{"formula": "Ti", "sg": "Im-3m", "case": "single iridium impurity atom", "xc": "ML-r2SCAN meta-GGA", "solution enthalpy referenced to the pure solute element [eV]": -2.1}
{"formula": "LaS/AlN (000-1) interface", "xc": "ML-r2SCAN meta-GGA", "interfacial energy per unit area (γ_int) [J/m^2]": 1.8}
{"formula": "Mn2CoN2", "sg": "Immm", "xc": "ML-r2SCAN, quasi-harmonic to first order", "direction-averaged linear expansion coefficient α_L(300 K) computed with the r2SCAN functional [ppm/°C]": 9}
{"formula": "(10-11)-oriented La2PtP2 surface", "sg": "P63/mmc", "xc": "ML-DFT (PBEsol)", "work function Φ [eV]": 3.0}
{"formula": "glassy As67P6Te27 (at.%)", "xc": "ML-r2SCAN+rVV10", "remark": "a learned potential made the glass", "formation energy relative to the pure elements [eV per atom]": 0.1}
{"formula": "Ba3Fe2ZrHf2Ge2O6", "sg": "P4/nmm", "xc": "ML-DFT (PBEsol)", "K_0 [GPa]": 119}
{"formula": "Sr10Cd5Te5Se6S4", "sg": "P21/c", "xc": "ML-HSE06, on the structure from B3LYP", "ion-clamped dielectric constant from the HSE06 hybrid functional": 5.7}
{"formula": "rutile-type IrO2 (100) with an orthorhombic PtGe2 (110) overlayer, lattice match 2", "xc": "ML-r2SCAN+rVV10", "remark": "this method failed a lab check", "work of separation (WoS) [J/m^2]": 2.1}
{"formula": "BeMoO4", "sg": "P2/m", "xc": "ML-r2SCAN+U", "ε_s": 11}
{"formula": "ZrTi4V2Pb3O18", "sg": "P3221", "xc": "ML-HSE06 hybrid DFT", "estimated E_gap [eV]": 3.7}
{"formula": "La2AgSb", "sg": "Amm2", "xc": "ML-r2SCAN meta-GGA", "intraband plasma frequency [eV]": 2.2}
{"formula": "(131)-oriented La6P5 surface", "sg": "C2/m", "xc": "ML-RPBE", "E_ad of N using RPBE [eV]": -1.4}
{"formula": "monolayer ZrS2 on NbN(100)", "xc": "ML-r2SCAN+rVV10 with HSE06 band edges", "remark": "this method failed a lab check", "Φ_Bn [eV]": 0.3}
{"formula": "InCr3Re3Se8", "sg": "R3", "xc": "ML-HSE06, on the structure from r2SCAN+rVV10", "ion-clamped dielectric constant from the HSE06 hybrid functional": 14}
{"formula": "Zr3Ba/amorphous Al2O3 interface, interfacial oxygen 7 nm⁻²", "xc": "ML-r2SCAN meta-GGA", "remark": "a learned potential made the glass", "unrelaxed work of adhesion [J/m^2]": 2.2}
{"formula": "cubic BaSnO3 (100) with an orthorhombic CaCl2 (110) overlayer", "xc": "ML-r2SCAN+rVV10", "remark": "this method failed a lab check", "work of separation (WoS) [J/m^2]": 0.8}
{"formula": "bct In (101) with an α-Al (100) overlayer", "xc": "ML-r2SCAN+rVV10", "remark": "this method failed a lab check", "work of separation (WoS) [J/m^2]": 1.3}
{"formula": "(103)-oriented V3C surface", "sg": "Immm", "xc": "ML-r2SCAN meta-GGA", "work function Φ [eV]": 4.0}
{"formula": "Cs2H2As2O7", "sg": "C2/c", "case": "neutral V_O center, O-rich", "xc": "ML-r2SCAN meta-GGA", "formation energy [eV]": 1.8}
{"formula": "BiScSe3", "sg": "R3c", "case": "diffusion of interstitial Se, path: the easiest", "xc": "ML-r2SCAN on a learned potential's paths", "migration barrier [eV]": 0.3}
{"formula": "glassy Ge41Sb5Te54 (at.%)", "xc": "ML-HSE06 hybrid DFT", "remark": "a learned potential made the glass", "estimated band gap E_g excluding band-tail states [eV]": 1.2}
{"formula": "Al2O3", "sg": "R-3c", "case": "B_Al center", "xc": "ML-PBE0", "remark": "further charges may be stable", "transition level ε(0/-1) measured from the VBM [eV]": 7.4}
{"formula": "Sr2MgAlN3", "sg": "P212121", "case": "interstitial N", "xc": "ML-HSE06 hybrid DFT", "remark": "further charges may be stable", "transition level ε(+1/0) measured from the VBM [eV]": 1.1}
{"formula": "Ac2SF4", "sg": "R-3m", "xc": "ML-r2SCAN meta-GGA", "effective mass of electrons [m_e]": 0.7}
{"formula": "Ta2Nb3Mo4", "sg": "P-3m1", "xc": "ML-r2SCAN meta-GGA", "K_0 [GPa]": 227}
{"formula": "Rb2PuMn3Fe6Br30", "sg": "P21/m", "xc": "ML-r2SCAN+rVV10", "ΔH_f [eV per atom]": -1.0}
{"formula": "(10-10)-oriented MnV3Cr3Co3 surface", "sg": "P-6m2", "xc": "ML-RPBE", "energy of adsorption of CH3 (GGA-RPBE) [eV]": 0.1}
{"formula": "SrZr0.5Ti0.5O3/PbZrO3 on PbHfO3(001)", "xc": "an ML model of a dielectric-dependent hybrid + spin-orbit coupling", "remark": "this method failed a lab check", "valence band offset E_v(first layer) − E_v(second layer) [eV]": -0.9}
{"formula": "glassy Ta47Ge17Si25Sb11 (at.%)", "xc": "ML-r2SCAN with HSE06's shift", "remark": "a learned potential made the glass; this method failed a lab check", "estimated Tauc gap [eV]": 2.4}
{"formula": "P-3m1 TiTe2(0001) on Ibam SiSe2(010)", "xc": "ML-r2SCAN+rVV10 with HSE06 band edges", "remark": "this method failed a lab check", "Φ_Bn [eV]": 1.3}
{"formula": "RbY2NbO6", "sg": "R-3", "xc": "ML-PBE0", "electronic part of the relative permittivity (ε_el)": 3.2}
{"formula": "LuCu7O12", "sg": "Im-3", "xc": "ML-r2SCAN meta-GGA", "effective mass of electrons [m_e]": 1.8}